Estimates from a network trained on simulations for possibly hypothetical materials (not first-principles results)

We ran ML-hybrid DFT (HSE06) on HfCa₆O₈ (Fm3̄m) (remark: without LO-TO splitting) and found that its maximum zone-center phonon frequency (no LO-TO splitting) is 600 cm^-1.

We ran ML-DFT (r2SCAN) on Ag₆Zn₄HfO₉ (I4mm) (remark: without LO-TO splitting) and found that its maximum zone-center phonon frequency (no LO-TO splitting) is 690 cm^-1.

When RbYS2 (P-1) is calculated with ML-r2SCAN+rVV10 (remark: without LO-TO splitting), the maximum zone-center phonon frequency (no LO-TO splitting) is 290 cm^-1.

When PtNa₈O₆ (Pnnm) is calculated with ML-DFT (r2SCAN) (remark: without LO-TO splitting), the maximum zone-center phonon frequency (no LO-TO splitting) is 583 cm^-1.

We ran ML-DFT (r2SCAN) on PtKCsF₆ (P3̄m1) (remark: without LO-TO splitting) and found that its maximum zone-center phonon frequency (no LO-TO splitting) is 590 cm^-1.

When PbRaNa₂O₄ (I4̄2m) is calculated with ML-DFT (r2SCAN) (remark: without LO-TO splitting), the maximum zone-center phonon frequency (no LO-TO splitting) is 557 cm^-1.

We ran ML-DFT (r2SCAN) on Si3Se4 (Cmce) (remark: without LO-TO splitting) and found that its maximum zone-center phonon frequency (no LO-TO splitting) is 493 cm^-1.

We ran ML-DFT (r2SCAN) on Au₃O₈Sn₂ (P2₁/c) (remark: without LO-TO splitting) and found that its maximum zone-center phonon frequency (no LO-TO splitting) is 718 cm^-1.

We ran ML-DFT (r2SCAN) on LiCsSO₄ (P2₁) (remark: without LO-TO splitting) and found that its maximum zone-center phonon frequency (no LO-TO splitting) is 1181 cm^-1.

We ran ML-DFT (r2SCAN) on IrKS₂ (P3̄m1) (remark: without LO-TO splitting) and found that its maximum zone-center phonon frequency (no LO-TO splitting) is 350 cm^-1.

When GdI₂Cl (C2/m) is calculated with ML-r2SCAN+rVV10 (remark: without LO-TO splitting), the maximum zone-center phonon frequency (no LO-TO splitting) is 226 cm^-1.

When MgCo2P2 (I4/mmm) is calculated with ML-DFT (r2SCAN) (remark: without LO-TO splitting), the maximum zone-center phonon frequency (no LO-TO splitting) is 448 cm^-1.